Compound  Space group  System  Functional  Remark  Result
VPd3 on In2AsP(110)  -  -  ML-r²SCAN  -  interface energy E_int 0.1 J/m^2
Ga3Si5Sb20Se72 glass  -  -  ML-HSE06  a learned potential made the glass  predicted electronic band gap ignoring tail states 1.7 eV
monoclinic Co2Fe4O9  Cm  -  ML-r²SCAN  -  r2SCAN electronic dielectric constant 7.3
orthorhombic BaThMg2Zn12Co2  Cmmm  -  ML-r2SCAN, quasi-harmonic to first order  -  average linear CTE at 300 K (r2SCAN) 18 ×10⁻⁶ K⁻¹
Mg0.89La0.11O0.691N0.243 glass  -  -  ML-r2SCAN+rVV10  a learned potential made the glass  formation energy -2.3 eV/atom
tetragonal MnZrRuO6(100) surface  P42nm  -  ML-r²SCAN  -  r2SCAN-calculated fluorine adsorption energy ΔE_F -0.1 eV
orthorhombic LaRhC2  Amm2  -  ML-r²SCAN  -  bare plasma frequency ω_pl 1.8 eV
gold(110) [Fm-3m]/barium titanate (210) [P4mm] interface  -  -  ML-r2SCAN+rVV10  this method failed a lab check  W_sep 1.1 J/m^2
hexagonal Mg16Se13S3  P63/mmc  interstitial sulfur, in the growth that favours it most  ML-r2SCAN+rVV10 with HSE06 band edges  further charges may be stable  formation energy for E_F in the middle of the band gap 1.9 eV
amorphous Al82Si10Rb8 oxide  -  -  ML-r2SCAN+rVV10  a learned potential made the glass  formation energy -3.1 eV/atom
monoclinic Sc3Mn2Zn4  C2/m  -  ML-r²SCAN  -  shear elastic modulus 48 GPa
triclinic ZnCu3Co8P12  P1  -  ML-r²SCAN  -  E_f -0.4 eV/atom
tetragonal Cs12Na18Al5As10(112) surface  I4/mcm  -  ML-r²SCAN  -  surface energy per unit area 0.2 J/m^2
orthorhombic Rb4Te3SeS14  Imma  -  ML-r²SCAN  -  K_0 15 GPa
P-3m1 CaMg2N2(10-11) on Cmcm KCuO2(110)  -  -  ML-r2SCAN+rVV10  this method failed a lab check  W_sep 0.7 J/m^2
Sc5GeRh6  Immm  -  ML-r²SCAN  -  bare plasma frequency ω_pl 3.6 eV
film of Ba3Rh on a-SiO2  -  -  ML-r²SCAN  a learned potential made the glass  rigid work of separation 2.4 J/m^2
monoclinic Pb3V2O8  C2  -  ML-r²SCAN  -  effective hole mass 2.0 m0
amorphous Si45Mg30B25 oxide  -  -  ML-r2SCAN+rVV10  a learned potential made the glass  formation energy -2.9 eV/atom
Rb2Si2Te2Se3  Fdd2  at 300 K  ML-r2SCAN+rVV10  -  κ_lat without phonon-isotope scattering 0.27 W/m·K
cubic LaAu3Sc4O12  Im-3  -  ML-HSE06  -  predicted bandgap energy 3.6 eV
orthorhombic LaGa3O6  Pna21  vacancy on the oxygen sublattice, in the growth that favours it most  ML-r2SCAN with HSE06 band edges  further charges may be stable  formation energy for E_F in the middle of the band gap -0.4 eV
Ge12Si54S34 glass  -  -  ML-r2SCAN+rVV10  a learned potential made the glass  density (d) 2.7 g/cc
monoclinic Hf3SnO8  C2/c  vacancy on the oxygen sublattice  ML-HSE06  further charges may be stable  donor level (+/0) above E_v 3.0 eV
film of ReTc on a-SiO2  -  -  ML-r²SCAN  a learned potential made the glass  rigid work of separation 1.4 J/m^2
triclinic Zr10Ge14Ir15Rh2  P-1  Ir_Ge + Ge_Ir antisite pair, charge: 0  ML-r²SCAN  -  E_f (close antisite pair) 1.8 eV
orthorhombic HgCd4S5  Pmn21  at 300 K  ML-r2SCAN+rVV10  -  κ_lat without phonon-isotope scattering 1.8 W/m·K
trigonal Mg3Zn2Cd20S25  P3m1  antisite sulfur on the magnesium sublattice  ML-HSE06  further charges may be stable  donor level (+/0) above E_v 0.7 eV
jimboite (Mn3(BO3)2)  -  -  ML-r²SCAN  -  E_f -2.3 eV/atom
tetragonal AgGaSnSe4  I-4  -  ML-r²SCAN  -  r2SCAN electronic dielectric constant 7.6
hexagonal Co2TiAl  P63/mmc  -  ML-r²SCAN  -  predicted bandgap energy 0.0 eV
Fm-3m Au(100) on P212121 BaGeO3(001)  -  -  ML-r2SCAN+rVV10  this method failed a lab check  W_sep 0.7 J/m^2